Neural-network predictions.

[ML-r²SCAN+rVV10 with HSE06 band edges] SrMoO4(112)/Ta(110) interface: φBn = 0.7 eV
[ML-r²SCAN with HSE06 band edges] Ba5Bi3O (I4/mcm, #140), O interstitial (remark: further charges may be stable): (-1/0) thermodynamic transition level above the valence band edge = 0.3 eV